# Properties predicted by machine learning for known or invented materials (not simulated directly)

With ML-HSE, we obtain for the Hᵢ defect in Ag₃AuSeS (I2₁3) (remark: further charges may be stable) a (+1/0) CTL above the VBM of 1.01 eV.
With ML-r2SCAN+rVV10 with HSE06 band edges, we obtain for Pnma GeS(100) on I41/amd ScVO4(101) a valence band offset ΔEv (positive if lower in ScVO₄) of 2.65 eV.
Calculations on Y3Ga6Tc5Ru10 (P63/mcm) with ML-r²SCAN yield a formation energy from the elements of -0.30 eV/atom.
With ML-RPBE, we obtain for SrCa₂GeS₄(011̄1) (P3₁) a ΔE_CH₃* (RPBE) of 1.23 eV.
With ML-r²SCAN, we obtain for the (112) surface of Tl(HF)2(AsF6) (C2/m) a surface energy σ of 0.10 J m⁻².
With ML-r²SCAN, we obtain for a crystalline W₃TaC₄/amorphous alumina stack, interfacial oxygen 2 nm⁻² (remark: a learned potential made the glass) an unrelaxed W_sep of 2.49 J m⁻².
Calculations on In₇AlSb₈ (P2/m) with ML-r2SCAN+rVV10 yield an orientation-averaged linear expansion coefficient α(300 K) of 5.8 ×10⁻⁶ K⁻¹.
With ML-r²SCAN, we obtain for La₁₁Ti₁₂Zn₁₀In₂ (Pm) a predicted band gap of 0.00 eV.
Calculations on the hafnium triselenide (001)/barium sulfide (100) heterojunction with ML-r2SCAN+rVV10 with HSE06 band edges yield a valence band offset ΔEv (positive if lower in BaS) of -0.15 eV.
Calculations on Al₆Se (R3̄m) with ML-r2SCAN+D4 yield a predicted band gap of 0.00 eV.
Calculations on Ca₃Al₄(114) (Cmcm) with ML-GGA-PBEsol yield a work function Φ of 3.21 eV.
With ML-r2SCAN and r2SCAN+rVV10, we obtain for KAuSe (Cmcm) a total (electronic + ionic) dielectric constant of 7.5.
Calculations on CuZn(110) on TiSi-ended Ti5Si3(0001) (Mn5Si3 structure) with ML-r2SCAN+rVV10 (remark: this method failed a lab check) yield a reversible work per unit area to separate the interface into two free surfaces of 2.91 J m⁻².
With ML-r2SCAN+rVV10, we obtain for S₁₁H₁₅Se₅O₆ (P2₁) a me* of 9.1 mₑ.
Calculations on amorphous Ge94Th6 oxynitride with 30% N with ML-r²SCAN (remark: a learned potential made the glass) yield a formation energy per atom (ΔEf) of -1.65 eV/atom.
With ML-r2SCAN+rVV10, we obtain for LaPtSb (I4₁md) a predicted band gap of 0.00 eV.
With an ML model of a dielectric-dependent hybrid + SOC, we obtain for the KTa₀.₅Nb₀.₅O₃/LaSc₀.₇₅Y₀.₂₅O₃ heterojunction, coherently strained to (001)-oriented BaSnO₃ (remark: this method failed a lab check) a valence band offset ΔEv (positive if lower in LaSc₀.₇₅Y₀.₂₅O₃) of 0.26 eV.
With ML-r2SCAN+rVV10, we obtain for WSi₂N₄ monolayer supported on rhodium(100) an unrelaxed work of adhesion of 0.60 J m⁻².
Calculations on ZrNi3 on 6H-SiC(000-1) with ML-r²SCAN yield an interfacial energy of 1.32 J m⁻².
With ML-r²SCAN, we obtain for the dilute limit of Te doping in bct In a dissolution energy from the elemental solute of 0.04 eV.
With ML-r2SCAN+rVV10, we obtain for a stack of two Y₂SeI₂ monolayers (remark: this method failed a lab check) an energy per unit area required to separate the layers of 0.218 J m⁻².
With ML-r2SCAN with HSE06 band edges, we obtain for La on Ba's site in BaV2TeO8 (P21/c) (remark: further charges may be stable) a (+1/0) CTL above the VBM of 2.41 eV.
Calculations on TiTa(PO₄)₃ (R3̄) with ML-r²SCAN (remark: without LO-TO splitting) yield a highest Γ-point phonon frequency of 1277 cm⁻¹.
With ML-r2SCAN+D4, we obtain for CuSbSe₂ (Pnma) a predicted band gap of 0.70 eV.